Properties predicted by machine learning for known or invented materials

ML-r2SCAN+rVV10 and r2SCAN gives LaCuPS4 (I-4) an average longitudinal optical (LO) phonon energy of 24.6 meV.
ML-r2SCAN+rVV10 and r2SCAN predicts that CoFeSe$_2$ (P-4m2) has an average longitudinal optical (LO) phonon energy of 28.4 meV.
ML-r2SCAN+rVV10 and r2SCAN predicts that BaZn2P2 (P-3m1) has an average longitudinal optical (LO) phonon energy of 33.9 meV.
ML-DFT (r2SCAN) predicts that La$_2$SiO$_2$N$_2$ (Pnma) has an average longitudinal optical (LO) phonon energy of 56.0 meV.